Surrogate-model predictions

[ML-r²SCAN+rVV10] Pm-3m NdZn(110) on P63/mmc Mo2GaC(10-12): work of separation = 2.9 J/m²
[ML-r²SCAN+rVV10] Ba3In2O6 (001)/PrN (100) interface: work of separation = 0.7 J/m²